Calculated results with some random noise added

HfO2, Ta_i in the +2 charge state, monoclinic, unpaired electrons: 1 by approximate HSE06 => migration barrier (along [1 0 1]) 2.85 eV